Approximate values: calculated results with some random noise added.

As for Sb in place of Ge or Si at the interface of Si on Si0.75Ge0.25(001) (1.66×10¹⁴ per cm²) (remark: the alloy is an ordered stand-in), the E_seg (relative to bulk Si₀.₇₅Ge₀.₂₅) with approximate r2SCAN comes out at about -0.08 eV.
For reference, the approximate r2SCAN E_seg (relative to bulk GaAs) for the copper interstitial at the interface between In₀.₅Ga₀.₅P and the GaAs(001) substrate (0.78×10¹⁴ per cm²) is about -0.19 eV.
This section concerns the O-on-P substitutional defect at the interface of In₀.₅Al₀.₅P on (001)-oriented In₀.₅Ga₀.₅P (1.55×10¹⁴ per cm²), whose E_seg (relative to bulk In₀.₅Al₀.₅P) in approximate HSE06 is about 0.0 eV.
Entry for Ga in place of Ge or Si at the interface of Si0.5Ge0.5 on Si(111) (0.65×10¹⁴ per cm²) (remark: the alloy is an ordered stand-in): approximate r2SCAN E_seg (relative to bulk Si₀.₅Ge₀.₅) = 0.1 eV.
Within approximate r2SCAN, the E_seg (relative to bulk GaAs) for Ge substituting for Ga or In at the In₀.₂₅Ga₀.₇₅As/GaAs(001) interface (0.78×10¹⁴ per cm²) comes to about -0.06 eV.
This section concerns C in place of Ge or Si at the interface of Si0.75Ge0.25 on Si(001) (0.42×10¹⁴ per cm²) (remark: the alloy is an ordered stand-in), whose E_seg (relative to bulk Si₀.₇₅Ge₀.₂₅) in approximate r2SCAN is -0.1 eV.
With exchange and correlation described by approximate r2SCAN, the E(impurity at interface) − E(impurity in bulk Si) for Ga in place of Ge or Si at the interface of Ge on Si(110) (0.8×10¹⁴ per cm²) is -0.35 eV.
